{"compound": "Ba3Ta/ZrO2, with 7 O/nm² at the interface", "method": "ML-r2SCAN", "remark": "a learned potential made the glass", "unrelaxed work of separation [J/m2]": 3.01}
{"compound": "Tl3Nb/SiO2", "method": "ML-r2SCAN", "remark": "a learned potential made the glass", "unrelaxed work of separation [J/m2]": 0.09}
{"compound": "Ta3Sr/ZrO2", "method": "ML-r2SCAN", "remark": "a learned potential made the glass", "unrelaxed work of separation [J/m2]": 2.67}
{"compound": "crystalline ZrC on amorphous SiO2", "method": "ML-r2SCAN", "remark": "a learned potential made the glass", "unrelaxed work of separation [J/m2]": 1.22}
{"compound": "crystalline Cu3RuN4/ZrO2", "method": "ML-r2SCAN", "remark": "a learned potential made the glass", "unrelaxed work of separation [J/m2]": 1.64}
{"compound": "crystalline VWN2/Al2O3, with 2 O/nm² at the interface", "method": "ML-r2SCAN", "remark": "a learned potential made the glass", "unrelaxed work of separation [J/m2]": 2.42}
{"compound": "crystalline HfNbC2/HfSiO4", "method": "ML-r2SCAN", "remark": "a learned potential made the glass", "unrelaxed work of separation [J/m2]": 1.24}
{"compound": "crystalline Ta3HfC4 on amorphous ZrO2 with 7 O/nm² between them", "method": "ML-r2SCAN", "remark": "a learned potential made the glass", "unrelaxed work of separation [J/m2]": 2.95}